BeNa₄P₂ [No. 166], Va_Na migration, ion charge: 2, path: the easiest by ML-r2SCAN on a learned potential's paths → migration barrier 0.26 eV